All values below are estimates from a machine-learned model of what the named method would give, not calculations or measurements. Some random noise has been added.

ML-HSE06 hybrid DFT predicts the defect-pair binding energy (all species neutral, positive for attraction) for ML MoTe₂ containing C substituting for Mo and an adsorbed Sc atom as nearest neighbours to be 4.4 eV.
This section concerns Cd(0001) bonded to FeSi-type RhSi(001) with S at an areal density of 6.4 nm^-2 in between (remark: not checked against measurements), whose work of separation after relaxation in ML-r2SCAN meta-GGA is 0.7 J/m².
Turning to C on the Si sublattice at the interface that Si(100) forms with CaBi₂ (remark: an idealized interface), the ML-r2SCAN meta-GGA segregation energy (negative when the best interface site is more stable than a site inside the semiconductor) amounts to -0.5 eV.
ML-HSE06 hybrid DFT puts the association energy (neutral pair from neutral constituents, positive = bound) for the Mo_B-Sb_As complex in cubic boron arsenide at 0.6 eV.
Note that the ML-r2SCAN meta-GGA relaxed separation energy per unit area for Al(111) on N-terminated antiperovskite-type Ti₃AlN(001) with 13.7 N atoms per square nanometre where the two meet (remark: not checked against measurements) is 1.9 J/m².
In the ML-HSE06 hybrid DFT description of a tantalum–cobalt defect pair (Ta_{Ge}–Co_{i}) in germanium (Ge), the binding energy (positive if they attract) (between neutral defects) is about 1.6 eV.
